# Predictions of a model fitted to DFT for real and hypothetical materials (not simulated directly)

monoclinic NiAsSe (space group P21/c)
functional: ML-DFT (r2SCAN)
N(EF) including spin-orbit coupling: 0.538 per eV per atom

rhombohedral Al5Mo4Mn (space group R-3m)
functional: ML-DFT (r2SCAN)
N(EF) including spin-orbit coupling: 0.543 per eV per atom